Values estimated by a neural network for materials that may not exist (not simulated directly)

ML-r²SCAN+rVV10 with HSE06 band edges run on scheelite-structured YLF (101)–cobalt (0001) interface finished: Schottky barrier to the conduction band = 4.3 eV
ML-r²SCAN+rVV10 with HSE06 band edges run on orthorhombic perovskite-structured yttrium orthoaluminate (100)–nickel (001) interface finished: Schottky barrier to the conduction band = 3.3 eV
ML-r²SCAN+rVV10 with HSE06 band edges run on Cu(001) on LaScO3(100) (orthorhombic perovskite structure) finished: Schottky barrier to the conduction band = 2.3 eV
ML-r²SCAN+rVV10 with HSE06 band edges run on cubic perovskite-structured potassium tantalate (110)–copper (001) interface finished: Schottky barrier to the conduction band = -0.4 eV